Machine-learning estimates, not calculations

{"formula": "rutile SnO2", "case": "F substituting for O paired with substitutional La on the Sn site at nearest-neighbour distance", "xc": "ML-predicted HSE06", "binding energy (Fermi level at the valence band's top) [eV]": 0.33}
{"formula": "theta-Al2O3", "sg": "C2/m", "case": "Na_i defect immediately neighbouring one Se atom in place of a host O atom", "xc": "ML-HSE06", "binding energy (positive if they attract) (between neutral defects) [eV]": 0.35}
{"formula": "bulk 2H-MoS2", "case": "Y_Mo-K_i pair", "xc": "ML-estimated HSE06", "pair binding energy (Y_Mo(-2) + K_i(+1) → Y_Mo–K_i(-1)) [eV]": 0.82}
{"formula": "zinc-blende InP", "sg": "F-43m", "case": "Cr_i-N_i complex", "xc": "estimated HSE06", "complex binding energy for total charge +1 [eV]": 1.33}
{"formula": "rhombohedral perovskite LaAlO3", "case": "B at a site normally held by Al paired with B substituting for Al at nearest-neighbour distance", "xc": "surrogate HSE06", "reaction energy gain for B_Al(+1) + B_Al(+1) → B_Al–B_Al(+2) [eV]": 0.6}
{"formula": "wurtzite GaN", "sg": "P63mc", "case": "complex of Al on the Ga sublattice and Re occupying one Ga site at nearest-neighbour separation", "xc": "surrogate HSE06", "complex binding energy for total charge +2 [eV]": -0.04}
{"formula": "4H-SiC", "case": "single H interstitial adjacent to Mg at a site normally held by C", "xc": "surrogate HSE06", "energy lowering upon pairing, Mg_C(+1) + H_i(+1) → Mg_C–H_i(+2) [eV]": 1.21}
{"formula": "cubic Y2O3", "case": "Se substituting for O next to substitutional Si on the Y sublattice", "xc": "ML-estimated HSE06", "association energy for Se_O(0) + Si_Y(-2) → Se_O–Si_Y(-2) [eV]": 1.35}